| Crystal | Symmetry | System | Functional | Heat-capacity-weighted mean anharmonic linewidth relative to frequency (%) |
|---|---|---|---|---|
| GdPtF7 | #14 | at 300 K | ML-DFT-r2SCAN | 3.30 |
| AlSbTe2S | #160 | at 300 K | ML-r2SCAN+rVV10 | 3.62 |
| Be3In2Te4 | #119 | at 300 K | ML-DFT-r2SCAN | 2.26 |
| Hg2SiO4 | #70 | at 300 K | ML-r2SCAN+rVV10 | 2.95 |
| Mg3NiMnO6 | #167 | at 300 K | ML-r2SCAN+U | 1.48 |
| Sr15La3Mn5V5Bi2O40 | #2 | at 300 K | ML-r2SCAN+U | 5.04 |
| NaYSiS4 | #4 | at 300 K | ML-r2SCAN+rVV10 | 4.92 |
| ordered Sr0.5Ca0.5Se | #166 | at 300 K | ML-r2SCAN+rVV10 | 0.76 |
| ordered BaSe0.8Te0.2 | #71 | at 300 K | ML-r2SCAN+rVV10 | 1.17 |
| Cs4Ca3F10 | #139 | at 300 K | ML-DFT-r2SCAN | 6.24 |
| GdAgO2 | #194 | at 300 K | ML-DFT-r2SCAN | 2.18 |
| Bi2TeS2 | #8 | at 300 K | ML-r2SCAN+rVV10 | 3.98 |
| Sn3I4Br2 | Fddd | at 300 K | ML-r2SCAN+rVV10 | 7.52 |
| NaBaTiTaO6 | #160 | at 300 K | ML-DFT-r2SCAN | 4.29 |
| MnNiO3 | #161 | at 300 K | ML-r2SCAN+U | 0.76 |
| Na2Fe4H5F9 | Fddd | at 300 K | ML-r2SCAN+U | 6.47 |
| yttrium borate | #62 | at 300 K | ML-DFT-r2SCAN | 1.72 |
| Ra2Ca(BO3)2 | C2/m | at 300 K | ML-DFT-r2SCAN | 3.37 |
| La2O2(CN2) | P-3m1 | at 300 K | ML-DFT-r2SCAN | 2.59 |
| Cs3Ba2USe6 | #12 | at 300 K | ML-r2SCAN+rVV10 | 2.19 |
| Dy2ZrGaAsO9 | P2/m | at 300 K | ML-DFT-r2SCAN | 2.20 |
| RbTb2CuS4 | #12 | at 300 K | ML-DFT-r2SCAN | 2.65 |
| ThRu2S6 | #12 | at 300 K | ML-r2SCAN+rVV10 | 1.10 |
| Ca5S8 | #12 | at 300 K | ML-r2SCAN+U | 1.60 |